Rough figures, taken from calculations and perturbed at random.

The predicted segregation energy at the most favourable site for platinum containing dissolved calcium at 850 kelvin, using approximate r2SCAN, is -1.6 eV.
In the case of Ga solute in hcp Co at 750 K, the segregation energy at the most favourable site from approximate r2SCAN is -0.49 eV.
Our approximate r2SCAN estimate of the segregation energy at the most favourable site for molybdenum containing dissolved potassium at 400 kelvin is -2.69 eV.
Q: What is the approximate r2SCAN segregation energy at the most favourable site for Pt in Ag at 450 K? A: about -0.2 eV.
Using approximate r2SCAN, we find that the segregation energy at the most favourable site for K in Pt at 800 K is about -2.91 eV.
Checked the approximate r2SCAN segregation energy at the most favourable site for molybdenum containing dissolved gallium at 700 kelvin and got -0.9 eV.
In approximate r2SCAN, the segregation energy at the most favourable site associated with H in Pd at 550 K is -0.32 eV.
At the approximate r2SCAN level, the segregation energy at the most favourable site for Pd in Mo at 900 K is -1.85 eV.
In this work, the segregation energy at the most favourable site for gold containing dissolved aluminum at 700 kelvin at the approximate r2SCAN level is about -0.09 eV.
For cobalt containing dissolved hydrogen at 550 kelvin, we find the approximate r2SCAN segregation energy at the most favourable site to be about -0.06 eV.
If you need the segregation energy at the most favourable site for silver containing dissolved rhodium at 900 kelvin, approximate r2SCAN gives about -0.18 eV.
Within approximate r2SCAN, the segregation energy at the most favourable site for platinum containing dissolved molybdenum at 700 kelvin comes to about -0.3 eV.
Method: approximate r2SCAN; property: segregation energy at the most favourable site; structure: gold containing dissolved sodium at 400 kelvin; value: -0.10 eV.
